rhombohedral CsAuI₂ [R-3m, no. 166]; ML-r²SCAN+rVV10; hole mass: 2.07 m_e
Ba₀.₅Sr₀.₅ZrO₃/CaHfO₃ heterojunction, pseudomorphic on AgNbO₃(001); an ML model of a dielectric-dependent hybrid+SOC (remark: this method failed a lab check); electron barrier from the first layer into the second: 1.28 eV